Formula  Space group  System  Method  Remark  VBM depth below vacuum [eV]
Ag2LiTe4V  #111  (100) facet, from the bulk band edges  ML-HSE  -  4.59
AsCaO6Rh  #163  (10-12) facet, from the bulk band edges  ML-r²SCAN  -  6.32
Cu2O4Se  #105  (211) facet, from the bulk band edges  ML-HSE  -  7.30
Ba3Ca5Si4  #6  (010) facet, from the bulk band edges  ML-HSE  -  2.57
Ba2O5Sr3  #63  (001) facet, from the bulk band edges  ML-r²SCAN  -  3.54
Al2Am2Ba4O17Pr2Sn2  #2  (111) facet, from the bulk band edges  ML-HSE  4f levels left out  4.37
CuO8V3  #2  (10-2) facet, from the bulk band edges  ML-r²SCAN  -  7.02
CaAl2S4  Fddd  (010) surface, from the bulk band edges  ML-HSE  -  6.59